# Neural-network predictions for known or invented materials

compound & space group & system & functional & remark & result \\
\hline
HfOS & P2$_{1}$3, no. 198 & niobium substituting for hafnium & ML-DFT-HSE06 & further charges may be stable & transition level above valence band (+1/0) 2.00 eV \\
Ba$_{3}$Zr$_{2}$S$_{7}$ & Cmmm, no. 65 & sulfur-on-zirconium antisite & ML-DFT-HSE06 & further charges may be stable & transition level above valence band (0/-1) 1.07 eV \\
GeBr$_{2}$ & Pnma, no. 62 & - & ML-r²SCAN+rVV10 & - & hole mass 1.60 m_e \\
Rb$_{5}$Ca$_{2}$Mn$_{4}$Cl$_{17}$ & P2$_{1}$, no. 4 & - & ML-r²SCAN+U+rVV10 & - & hole mass 16.8 m_e \\
MgPd$_{2}$In & P6$_{3}$/mmc, no. 194 & - & ML-DFT-r2SCAN & - & resistivity at 300 K 7.4 μΩ cm \\
Pt4CuSb3 & P63/mmc & (10-11) surface & ML-r²SCAN+rVV10 & - & surface energy 1.04 J/m² \\
CaCd$_{2}$P$_{2}$(0001)/GeSe(100) interface & - & - & ML-r²SCAN+rVV10 with HSE06 band edges & - & valence offset (film less substrate) 0.41 eV \\
Co(OH)$_{2}$ (2L) & - & - & ML-r²SCAN+rVV10 & this method failed a lab check & work of separation 0.621 J/m² \\
Li$_{2}$MoAs$_{2}$O$_{9}$ & P$\bar{1}$, no. 2 & - & ML-DFT-r2SCAN & - & hole mass 7.4 m_e \\
Ce$_{3}$AsS$_{3}$ & R32, no. 155 & - & ML-r²SCAN+rVV10 & without LO-TO splitting & top optical phonon 262 cm⁻¹ \\
Ti(Mn) alloy at 600 K & - & - & ML-DFT-r2SCAN & - & free energy of segregation to grain boundaries -0.17 eV \\
Mg$_{7}$GeN$_{6}$ & Pbcn, no. 60 & - & ML-DFT-r2SCAN & - & estimated band gap 2.34 eV \\